Estimated by a model fitted to DFT

2H-WS2 (P63/mmc), substitutional cadmium on the tungsten site adjacent to vanadium at an interstitial site | ML-estimated HSE06 | binding energy Eb (p-type limit, EF = Ev, positive = bound): 1.45 eV
SiC (P63mc), I on the C site paired with a C vacancy in charge state -2, 4H | ML-predicted r2SCAN | migration enthalpy: 4.33 eV